Estimated by a model fitted to DFT

At the surrogate r²SCAN+rVV10 level, Pt (001) on brookite-type TiO2 (110) (remark: this method failed a lab check: a work of adhesion's change between two substrates) shows a work of separation of 1.07 J/m^2.
At the surrogate r²SCAN+rVV10 level, Tc (0001) with a NdMg2 (111) overlayer shows a work of separation of 3.11 J/m^2.